Q: What does ML-r2SCAN+rVV10 give for SnGe2I6 (space group Fdd2)?
A: The electron DOS mass mde is 0.8 m_0.

Q: What does ML-r2SCAN+rVV10 give for NaPO3NH3 (space group R-3)?
A: The electron DOS mass mde is 0.5 m_0.

Task: estimate the ML-r2SCAN+U result for α-Li3CrF6.
Answer: electron DOS mass mde 17 m_0

Task: estimate the ML-r2SCAN+U result for WGaMoO4 (space group Imma).
Answer: electron DOS mass mde 1.2 m_0